# Learned estimates of DFT results for known or invented materials (not first-principles results)

With ML-r2SCAN+rVV10 with HSE06 band edges, we obtain for ZrSiS/single-layer ZrS3 (remark: this method failed a lab check) an electron barrier of 0.24 eV.
With ML-r2SCAN+rVV10, we obtain for a NiAl(110)/YPO4(100) stack (remark: this method failed a lab check) a work of separation of 0.72 J/m².